Surrogate-model predictions for materials that may not exist (not calculations):

We ran ML-r²SCAN+rVV10 on a dilute Co solute in C in P63/mmc and found that its heat of solution from its element is 5.32 eV.
When the neutral O vacancy (VO) in Ga1 Ir1 O6 Y1 in P-31c, No. 163 (O-rich conditions) is calculated with ML-r²SCAN, the defect formation energy is 2.84 eV.
When a substitutional Si impurity at the Sc site (SiSc) in Fe1 Sc1 Se3 in P-1, No. 2 (under the most favorable growth conditions for the defect) is calculated with ML-r²SCAN+rVV10 with HSE06 band edges (remark: further charges may be stable), the formation energy with Fermi level in mid gap is 1.00 eV.
We ran ML-r²SCAN on Ba5 In9 O9 Os2 in Pm-3m, No. 221 and found that its bulk modulus is 91 GPa.